formula	space group	system	method	result
Ba₂Ge₄Se₅S₅	P3, No. 143	-	ML-HSE	predicted energy gap including spin-orbit interaction 2.63 eV
CaNiSn	P63/mmc	-	ML-r²SCAN	R(550 nm) 51.9 %
K₂TiHf₃O₉	P6₃/m, No. 176	300 K	ML-r²SCAN	κL along c 3.6 W/(m·K)
Al₂TeSe₄	Pm3̄m, No. 221	-	ML-r²SCAN	V/N 26.5 A^3/atom